A fitted model's guesses (not calculations)

[ML-r²SCAN] Mg8NiCu3 (P4/mmm): mean sound velocity vm = 3.5 km s⁻¹
[ML-r2SCAN+rVV10] Bi3AlS6 (Cmc2_1): valence-band density-of-states effective mass = 3.0 m₀